Surrogate-model predictions

Q: What does ML-predicted HSE06 give for a C interstitial beside a Si_N substitution in BN (F-43m)?
A: The fixed-charge binding energy for Si_N(-1) + C_i(-2) → Si_N–C_i(-3) is 0.1 eV.

Task: estimate the ML-HSE06 result for interstitial Zr adjacent to the Cl_O substitutional defect in monoclinic ZrO2 (P21/c).
Answer: Fermi-level-dependent binding energy at mid-gap -0.36 eV